Task: estimate the ML-r2SCAN result for NaPd3Hg5 (#39).
Answer: interband contribution to ε_2 at 2 eV 12.0

Task: estimate the ML-r2SCAN result for La2MgSnC (#123).
Answer: interband contribution to ε_2 at 2 eV 15.8

Task: estimate the ML-r2SCAN result for Sc3RhPtGa3Ge (#174).
Answer: interband contribution to ε_2 at 2 eV 21.6

Task: estimate the ML-r2SCAN result for RhInGe (#189).
Answer: interband contribution to ε_2 at 2 eV 18.1

Q: What does ML-r2SCAN give for Th3Sn4Ge4 (#71)?
A: The interband contribution to ε_2 at 2 eV is 24.1.

Q: What does ML-r2SCAN give for Ca2Co (#166)?
A: The interband contribution to ε_2 at 2 eV is 10.8.

Q: What does ML-r2SCAN give for La9Y6Ga20Ir10 (P6mm)?
A: The interband contribution to ε_2 at 2 eV is 21.1.

Q: What does ML-r2SCAN give for LaCu8Zn4 (#139)?
A: The interband contribution to ε_2 at 2 eV is 13.1.

Q: What does ML-r2SCAN+rVV10 give for Sc5Ge2Sb2 (Cmce)?
A: The interband contribution to ε_2 at 2 eV is 15.5.

Q: What does ML-r2SCAN give for La8Si4Sn5Ru2 (#25)?
A: The interband contribution to ε_2 at 2 eV is 17.3.

Task: estimate the ML-r2SCAN result for AuCoIrIn (#216).
Answer: interband contribution to ε_2 at 2 eV 19.1

Q: What does ML-r2SCAN give for LaCu6Ge2 (#123)?
A: The interband contribution to ε_2 at 2 eV is 15.3.

Q: What does ML-r2SCAN give for AgIr3B (#221)?
A: The interband contribution to ε_2 at 2 eV is 23.6.

Q: What does ML-r2SCAN give for CaPrAl2Zn2 (#164)?
A: The interband contribution to ε_2 at 2 eV is 15.5.

Q: What does ML-r2SCAN give for CaLaAl2Co2 (#164)?
A: The interband contribution to ε_2 at 2 eV is 17.6.

Q: What does ML-r2SCAN give for ThRhSi3 (#107)?
A: The interband contribution to ε_2 at 2 eV is 24.0.